# Values estimated by a neural network for real and hypothetical materials (not calculations)

When tetragonal Zr$_{5}$Rh$_{4}$Ag [P4/mmm] is calculated with ML-DFT-r2SCAN, the reflectivity at 650 nm is 62.6 %. We ran ML-DFT-r2SCAN on tetragonal Nb$_{12}$V$_{2}$SiNiP$_{2}$ [P4/mcc] and found that its reflectivity at 650 nm is 61.3 %. We ran ML-r²SCAN+U on rhombohedral SrV$_{2}$(PO$_{4}$)$_{3}$ [R$\bar{3}$c] and found that its reflectivity at 650 nm is 9.6 %. When orthorhombic Ho$_{3}$VB$_{7}$ [Cmcm] is calculated with ML-DFT-r2SCAN, the reflectivity at 650 nm is 43.5 %. When rhombohedral Fe$_{5}$Au$_{2}$ [R3m] is calculated with ML-DFT-r2SCAN, the reflectivity at 650 nm is 59.8 %. We ran ML-DFT-r2SCAN on Ir4RhAl5 [P4/mmm] and found that its reflectivity at 650 nm is 48.7 %. When orthorhombic Mg$_{5}$HfNi$_{6}$ [Cmmm] is calculated with ML-DFT-r2SCAN, the reflectivity at 650 nm is 59.8 %. We ran ML-DFT-r2SCAN on PtCu5Sn2 [Pbam] and found that its reflectivity at 650 nm is 68.8 %. When hexagonal HoRhIn [P$\bar{6}$2m] is calculated with ML-DFT-r2SCAN, the reflectivity at 650 nm is 49.2 %. We ran ML-DFT-r2SCAN on Ir6In2B [Fm-3m] and found that its reflectivity at 650 nm is 56.8 %. We ran ML-DFT-r2SCAN on rhombohedral Sr$_{3}$LaY$_{2}$Ir$_{6}$W$_{6}$ [R3m] and found that its reflectivity at 650 nm is 52.9 %. When tetragonal YTi$_{4}$Ru$_{5}$ [P4/mmm] is calculated with ML-DFT-r2SCAN, the reflectivity at 650 nm is 57.9 %. We ran ML-DFT-r2SCAN on triclinic Ti$_{8}$Rh$_{3}$Ag [P$\bar{1}$] and found that its reflectivity at 650 nm is 60.7 %. We ran ML-DFT-r2SCAN on tetragonal Mg$_{8}$Pt$_{2}$Si [I4/mmm] and found that its reflectivity at 650 nm is 62.8 %. When monoclinic Sc$_{3}$VFe$_{3}$SiN$_{4}$ [P2$_{1}$/m] is calculated with ML-DFT-r2SCAN, the reflectivity at 650 nm is 46.8 %. When tetragonal La$_{4}$Mg$_{6}$Zn$_{9}$Cu$_{2}$Ag$_{14}$ [P$\bar{4}$m2] is calculated with ML-DFT-r2SCAN, the reflectivity at 650 nm is 75.2 %. When tetragonal ZrSrCa$_{2}$Zn [P4/mmm] is calculated with ML-DFT-r2SCAN, the reflectivity at 650 nm is 60.0 %. We ran ML-DFT-r2SCAN on Ba3ZrCu4Si12Rh18 [Cmcm] and found that its reflectivity at 650 nm is 53.2 %. We ran ML-DFT-r2SCAN on tetragonal Ta$_{4}$Ni$_{4}$Rh$_{5}$ [I4/m] and found that its reflectivity at 650 nm is 56.9 %. We ran ML-DFT-r2SCAN on Sr3Pd13B2 [P6/mmm] and found that its reflectivity at 650 nm is 56.4 %. When tetragonal CaRhBi$_{2}$ [P4/nmm] is calculated with ML-r²SCAN+rVV10, the reflectivity at 650 nm is 64.9 %. We ran ML-DFT-r2SCAN on orthorhombic MoLa$_{4}$Pt$_{4}$ [Fmmm] and found that its reflectivity at 650 nm is 57.5 %. We ran ML-DFT-r2SCAN on tetragonal Ba$_{3}$As$_{2}$Nb$_{7}$ [I4/mmm] and found that its reflectivity at 650 nm is 49.1 %. When TaFeNiGa [Pmmm] is calculated with ML-DFT-r2SCAN, the reflectivity at 650 nm is 53.3 %. We ran ML-DFT-r2SCAN on rhombohedral YPd$_{2}$Al [R$\bar{3}$m] and found that its reflectivity at 650 nm is 67.7 %. We ran ML-DFT-r2SCAN on orthorhombic CaZn$_{5}$Al$_{7}$ [Imm2] and found that its reflectivity at 650 nm is 81.4 %. When rhombohedral LaLi$_{4}$Pd$_{2}$ [R$\bar{3}$m] is calculated with ML-DFT-r2SCAN, the reflectivity at 650 nm is 60.2 %. When orthorhombic Ba$_{2}$AgPd$_{2}$ [Immm] is calculated with ML-DFT-r2SCAN, the reflectivity at 650 nm is 44.5 %. We ran ML-DFT-r2SCAN on Al3Zn3In2Cu8Rh8 [P3m1] and found that its reflectivity at 650 nm is 60.9 %. When orthorhombic Sr$_{2}$Al$_{3}$InNi$_{3}$ [Pnma] is calculated with ML-DFT-r2SCAN, the reflectivity at 650 nm is 57.8 %. We ran ML-DFT-r2SCAN on tetragonal Ca$_{4}$Tb$_{2}$Zn$_{9}$Ge$_{3}$ [P4mm] and found that its reflectivity at 650 nm is 55.7 %. When orthorhombic Ca$_{2}$Cr$_{5}$Al [Pbam] is calculated with ML-DFT-r2SCAN, the reflectivity at 650 nm is 49.5 %.